Estimates, from a fitted model

# ML-estimated highest phonon frequency [cm⁻¹]; ML-estimated linear thermal expansion coefficient [10⁻⁶/K]
CuI2: 184 23.0
Pr3FeWO9 (P63): 799 8.6
TlAuS5: 461 20.2
Co9O8: 395 12.5
OSrYb3: 226 19.6
Ba2LaTaO6: 779 7.1
Cs2KDy2SnCl13: 333 30.3
Bi6Zn2Se11: 196 14.2
CaMg0.9Fe0.1SiO4: 965 9.0
Cs2Pb(CO3)2: 1448 27.0
Sc2W4O11: 803 6.3
Na2Ni(WO4)2: 919 15.1
Ni0.2Li1.8Nd2Si3: 449 13.6
YRu4Sb12: 240 10.4
Cs2AgYF6: 481 20.7
BiNiP3: 423 10.4